compound & symmetry & system & theory & result \\
\hline
Ta3C (010) surface & Cmcm, orthorhombic & - & ML-RPBE & adsorption energy of atomic oxygen at the GGA-RPBE level -2.66 eV \\
Fe8Ga & I4/mmm & (116) surface & ML-RPBE & adsorption energy of atomic carbon at the GGA-RPBE level 1.26 eV \\
Y2Ag5Al5 (10-13) surface & P-3m1, trigonal & - & ML-RPBE & adsorption energy of atomic hydrogen at the GGA-RPBE level -0.38 eV \\
Ba2YCu2InO7 & P4/mmm & (114) surface & an ML model of the study of adsorption in HSE06 (starting from r²SCAN's structures) & O adsorption energy (HSE06) 2.12 eV \\